Rough figures, taken from calculations and perturbed at random.

Turning to a vertical HfS3/SnS heterostructure of monolayers, the approximate r²SCAN+rVV10 with HSE06 band edges conduction-band offset (HfS3 minus SnS) amounts to about -1.31 eV.
Within approximate DFT-r2SCAN, the ΔE_seg (Si0.75Ge0.25 bulk → interface) for Sb in place of Ge or Si at the interface of Si on Si0.75Ge0.25(001) (0.83×10¹⁴ per cm²) (remark: the alloy is an ordered stand-in) comes to about 0.03 eV.
Here the valence-band offset (GaSb minus InAs0.1875P0.625Sb0.1875) for GaSb/InAs0.1875P0.625Sb0.1875 on GaSb(001) is given by approximate HSE06 + SOC as 0.61 eV.
For the dopant energy on the As lattice site in the second GaAs atomic layer from the interface, relative to the primary interface site of C incorporated on the As sublattice at the In0.25Ga0.75As-on-GaAs(001) interface (1.56×10¹⁴/cm²), approximate DFT-HSE06 yields 0.07 eV.
Within the approximate r²SCAN+rVV10 with HSE06 band edges approximation, the conduction-band offset (PtS2 minus WS2) for a vertical PtS2/WS2 heterostructure of monolayers takes the value -0.89 eV.
